The (100) surface of CaGeS2 (space group P21/c) (from the bulk band edges) was studied in ML-r2SCAN+rVV10, where its E_vac − E_VBM equals 5.12 eV. Within ML-r2SCAN+rVV10, the (110) surface of Cs2Bi2Ta2WO12 (space group C2/m) (from the bulk band edges) is found to have an E_vac − E_VBM of 5.50 eV. Within ML-DFT (r2SCAN), the (100) YNaO2 surface (space group C2/c, no. 15) (from the bulk band edges) is found to have an E_vac − E_VBM of 4.81 eV. Within ML-hybrid DFT (HSE06), the (11-1) BeBaF4 surface (space group P21/c, no. 14) (from the bulk band edges) is found to have an E_vac − E_VBM of 10.09 eV. Within ML-hybrid DFT (HSE06), the (021) LuSrO2Cl surface (space group Cmcm, no. 63) (from the bulk band edges) is found to have an E_vac − E_VBM of 6.38 eV. the (11-20) Mn2SrF6 surface (space group P-31m, no. 162) (from the bulk band edges) was studied in ML-hybrid DFT (HSE06), where its E_vac − E_VBM equals 6.68 eV. Within ML-hybrid DFT (HSE06), the (010) Mn2HfLiPO8 surface (space group C2/m, no. 12) (from the bulk band edges) is found to have an E_vac − E_VBM of 7.00 eV. Within ML-DFT (r2SCAN), the (21-31) IrErH6 surface (space group R-3m, no. 166) (from the bulk band edges) (remark: 4f levels left out) is found to have an E_vac − E_VBM of 6.08 eV.